Al3LiO2P2 (No. 115), temperature: 300 | ML-DFT-r2SCAN | mean lattice thermal conductivity with one isotope of each element at 300 K by the Boltzmann equation in r2SCAN 24 W/(m K)